ML estimates for possibly hypothetical materials (not calculations):

ML-r2SCAN run on ordered Ga0.25Al0.75P (P-43m), calculated at 300 K finished: 4ph percentage of the scattering rate of heat-carrying modes = 6.3
ML-r2SCAN run on BaLaAgO3 (P21/m), at 300 K finished: 4ph percentage of the scattering rate of heat-carrying modes = 12.4
ML-r2SCAN run on Mn2S4Zr (P4_122), calculated at 300 K finished: 4ph percentage of the scattering rate of heat-carrying modes = 8.2
ML-r2SCAN+U run on Ti3Cr2O9 (C2/c), at 300 K finished: 4ph percentage of the scattering rate of heat-carrying modes = 6.1
ML-r2SCAN run on Ca4HfZr3O12 (P-1), at 300 K finished: 4ph percentage of the scattering rate of heat-carrying modes = 11.7
ML-r2SCAN run on MnO3Pb (Pbam), calculated at 300 K finished: 4ph percentage of the scattering rate of heat-carrying modes = 14.4
ML-r2SCAN run on AsRhS (P2_1/c), calculated at 300 K finished: 4ph percentage of the scattering rate of heat-carrying modes = 2.21
ML-r2SCAN+rVV10 run on In2Mg2S4Se (P-3m1), calculated at 300 K finished: 4ph percentage of the scattering rate of heat-carrying modes = 10.5